Surrogate-model predictions (not first-principles results)

At the ML-r²SCAN+rVV10 with HSE06 band edges level, monolayer SnS on 1T-TaSe2 (remark: this method failed a lab check) shows a ΦBn of 1.7 eV.
According to ML-r²SCAN+rVV10 with HSE06 band edges, Ag(110)/GeS monolayer (remark: this method failed a lab check) has a ΦBn of 0.8 eV.
At the ML-r²SCAN+rVV10 with HSE06 band edges level, ZrN(100)/PdSe₂ monolayer (remark: this method failed a lab check) shows a ΦBn of 0.9 eV.
According to ML-r²SCAN+rVV10 with HSE06 band edges, In(001)/PbI₂ monolayer (remark: this method failed a lab check) has a ΦBn of -0.2 eV.
According to ML-r²SCAN+rVV10 with HSE06 band edges, Ca₂N/SnS₂ monolayer (remark: this method failed a lab check) has a ΦBn of 0.1 eV.
According to ML-r²SCAN+rVV10 with HSE06 band edges, Cu(110)/WSe₂ monolayer (remark: this method failed a lab check) has a ΦBn of 0.6 eV.
At the ML-r²SCAN+rVV10 with HSE06 band edges level, monolayer ZrNCl on Zn(0001) (remark: this method failed a lab check) shows a ΦBn of 0.2 eV.
At the ML-r²SCAN+rVV10 with HSE06 band edges level, monolayer SnSe2 on Ta(111) (remark: this method failed a lab check) shows a ΦBn of 0.4 eV.
At the ML-r²SCAN+rVV10 with HSE06 band edges level, Mo(110)/h-BN monolayer (remark: this method failed a lab check) shows a ΦBn of 2.1 eV.
At the ML-r²SCAN+rVV10 with HSE06 band edges level, monolayer GaSe on TiSe2 (remark: this method failed a lab check) shows a ΦBn of 2.0 eV.
According to ML-r²SCAN+rVV10 with HSE06 band edges, monolayer WS2 on TiSe2 (remark: this method failed a lab check) has a ΦBn of 1.6 eV.
According to ML-r²SCAN+rVV10 with HSE06 band edges, HfSiS/MoSi₂N₄ monolayer (remark: this method failed a lab check) has a ΦBn of 1.2 eV.
According to ML-r²SCAN+rVV10 with HSE06 band edges, Co(0001)/PbI₂ monolayer (remark: this method failed a lab check) has a ΦBn of 0.0 eV.
According to ML-r²SCAN+rVV10 with HSE06 band edges, Ta(110)/BiOCl monolayer (remark: this method failed a lab check) has a ΦBn of -0.4 eV.
According to ML-r²SCAN+rVV10 with HSE06 band edges, Hf(0001)/HfSe₂ monolayer (remark: this method failed a lab check) has a ΦBn of 0.2 eV.
According to ML-r²SCAN+rVV10 with HSE06 band edges, Tl(101̄0)/Bi₂Te₃ monolayer (remark: this method failed a lab check) has a ΦBn of -0.8 eV.
According to ML-r²SCAN+rVV10 with HSE06 band edges, Ir(111)/GeS monolayer (remark: this method failed a lab check) has a ΦBn of 1.0 eV.
According to ML-r²SCAN+rVV10 with HSE06 band edges, Cu(100)/MoSe₂ monolayer (remark: this method failed a lab check) has a ΦBn of 0.7 eV.
At the ML-r²SCAN+rVV10 with HSE06 band edges level, monolayer ZrNCl on Ir(110) (remark: this method failed a lab check) shows a ΦBn of 0.1 eV.
At the ML-r²SCAN+rVV10 with HSE06 band edges level, Ru(0001)/PtSe₂ monolayer (remark: this method failed a lab check) shows a ΦBn of 1.1 eV.
At the ML-r²SCAN+rVV10 with HSE06 band edges level, As(0001)/BiOI monolayer (remark: this method failed a lab check) shows a ΦBn of -0.2 eV.
At the ML-r²SCAN+rVV10 with HSE06 band edges level, monolayer TiS3 on HfSiS (remark: this method failed a lab check) shows a ΦBn of 0.3 eV.
According to ML-r²SCAN+rVV10 with HSE06 band edges, monolayer SnS on IrTe2 (remark: this method failed a lab check) has a ΦBn of 1.5 eV.
At the ML-r²SCAN+rVV10 with HSE06 band edges level, monolayer WSSe (S side down) on NiAl(110) (remark: this method failed a lab check) shows a ΦBn of 0.6 eV.